Estimates, from a fitted model

# ML-estimated energy gap [eV]; ML-estimated Debye temperature [K]; ML-estimated formation enthalpy [eV/atom]; ML-estimated bulk modulus [GPa]; ML-estimated static relative permittivity
CaFe₂(PO₄)₂ | 3.34 496 -2.51 83 8.8
dysprosium thulium holmium sulfide (Dy₂.₇Tm₀.₃HoS₆) | 2.16 282 -2.32 81 18.2
K6Al4Cd3Te4S8 | 2.92 199 -1.19 25.5 8.9
Cs₃CaDyZrO₆ | 4.61 300 -2.94 71 16.9
Tb₀.₇₅Gd₂.₂₅Si₂S₈Cl | 3.07 279 -1.74 57 13.4
BaMgSO | 4.15 322 -2.53 64 12.7
LaSe₁.₂S₀.₈ | 1.42 269 -2.03 69 19.2
TbNa2Ag3S4 | 1.93 241 -1.08 52 14.9
indium silver selenide (In₄Ag₂Se₇) | 1.15 171 -0.53 35.9 10.7
K₃B₆FS₁₀ | 3.33 268 -0.97 20.6 6.9
CdS₀.₀₄O₀.₉₆ | 2.43 338 -1.34 146 19.3
silver tin selenide (Ag₄Sn₃Se₁₄) | 1.03 176 -0.22 36.2 16.9
Cs₂AgBi₀.₀₆Sb₀.₉₄Br₆ | 2.14 140 -1.23 22.9 13.3
potassium bismuth sulfide (KBiS₄) | 1.72 186 -0.57 22.0 16.0
Cmcm RbTbCo0.02Zn0.98S3 | 2.96 233 -1.75 34.0 10.9
tin vanadium selenide (SnV₄Se₈) | 0.18 254 -0.80 68 16.3
SrMgSiTe₄ | 1.61 182 -0.93 28.7 11.9
Dy₆Mg(TiSe₇)₂ | 0.77 246 -1.78 64 24.4
SrSiAg₂Se₀.₃₂S₃.₆₈ | 2.18 231 -1.01 53 11.8
BaAgAuGe0.5Sn0.5S4 | 1.99 187 -0.87 38.9 12.0
titanium phosphide (TiP₁₂) | 0.54 402 -0.24 38.9 17.3
Ag₃AsSe₃O (Cm, No. 8) | 1.24 148 -0.25 32.4 11.8
Ca₄MgSi₃O₇ | 4.25 584 -2.93 97 10.1
Sn₂SbS₁.₇₅Se₀.₂₅I₃ (Cmcm, No. 63) | 1.56 147 -0.40 20.7 34.9
KLuP₂O₇ | 7.15 370 -2.99 49.6 6.8
cesium selenide (Cs₂Se) (Pnma, No. 62) | 3.24 113 -1.32 13.5 7.6
Zr0.4Ti0.6S2 | 0.95 302 -1.55 42.0 88
Cs₂Hg₃(GeSe₄)₂ | 2.07 133 -0.59 18.7 12.1
RbCl0.92Br0.08 | 7.92 165 -2.23 16.5 4.84
KSn0.09Ge0.91Cl3 | 3.52 174 -1.48 13.3 9.0
Nd₀.₉₂Ho₀.₀₈ZnPO | 1.96 371 -2.05 103 19.6
lutetium scandium oxide (Lu₁.₇Sc₀.₃O₃) | 5.78 410 -3.90 162 12.5